Surrogate-model predictions for real and hypothetical materials (not simulated directly)

ML-HSE06 + spin-orbit coupling run on junction between In₀.₅₆₂₅Ga₀.₄₃₇₅As and Zn₀.₆₈₇₅Cd₀.₃₁₂₅Se, (110) orientation, at the in-plane lattice constant of In₀.₅₃₅Al₀.₄₆₅As (remark: this method failed a lab check) finished: valence band offset (In₀.₅₆₂₅Ga₀.₄₃₇₅As relative to Zn₀.₆₈₇₅Cd₀.₃₁₂₅Se) = 0.88 eV
ML-r2SCAN, quasi-harmonic to first order run on Rh₂SnAs (P2₁) finished: average linear CTE at 300 K (r2SCAN) = 10.7 ppm/°C
ML-DD-r2SCANH with spin-orbit coupling run on Hf3Ti3Bi4O18 (P63/m) finished: estimated band gap = 4.44 eV
ML-r2SCAN run on β-wolfram, Mn at infinite dilution finished: solution energy E_sol (elemental solute reference) = 0.48 eV
ML-r2SCAN run on Ag (P63/mmc), dilute Si solute finished: solution energy E_sol (elemental solute reference) = 0.79 eV
ML-r2SCAN+rVV10 run on Zr₆H₈Na₂O₁₁S₂ (P1̄) finished: average electron effective mass = 2.8 m₀
ML-r2SCAN run on Y8Ta3NbAl4C8 (P63/mmc) finished: B_0 = 122 GPa
ML-r2SCAN run on Y2NiPt (Pmc21) finished: estimated band gap = 0.00 eV
ML-HSE06 run on NaMgInSe₃ (Cm), Sm substitutional on Na (remark: further charges may be stable; 4f levels left out) finished: (+/0) charge transition level above the VBM = 2.13 eV
ML-HSE06 + spin-orbit coupling run on junction between InAs₀.₈₇₅Sb₀.₁₂₅ and GaAs₀.₂₅Sb₀.₇₅, (001) orientation, at the in-plane lattice constant of InP (remark: this method failed a lab check) finished: conduction band offset (GaAs₀.₂₅Sb₀.₇₅ relative to InAs₀.₈₇₅Sb₀.₁₂₅) = 0.78 eV
ML-r2SCAN+rVV10 run on Pnnm Bi2O2S(011) on F-43m BN(100) (remark: this method failed a lab check) finished: work of separation per unit area = 1.50 J m⁻²
ML-r2SCAN run on Bi3O2S3 (I4/mmm), (114) surface finished: H adsorption energy (r2SCAN) = 0.10 eV